Machine-learning estimates, not calculations

When Na on In's site next to Si on In's site in CuAu-I ordered InGaAs2 (P-4m2) (an ordered alloy) is calculated with ML-DFT-HSE06, the binding energy (positive if they attract) (Na_In(-2) + Si_In(+1) → Na_In–Si_In(-1)) is 0.65 eV.

We ran ML-estimated DFT-HSE06 on a lithium–tantalum defect pair (Li_Ti–Ta_Ti) in anatase titanium dioxide and found that its binding energy (positive if they attract) (Li_Ti(+1) + Ta_Ti(+1) → Li_Ti–Ta_Ti(+2)) is 0.04 eV.

When an antimony–tellurium defect pair (Sb_Sr–Te_O) in tetragonal strontium titanate is calculated with ML-DFT-HSE06, the binding energy (positive if they attract) (Fermi level at the host's own trapped hole's level) is -0.94 eV.

We ran estimated DFT-HSE06 on a beryllium–lithium defect pair (Be_Sn–Li_i) in α-tin monoxide and found that its binding energy (positive if they attract) (Fermi level at mid-gap) is 0.45 eV.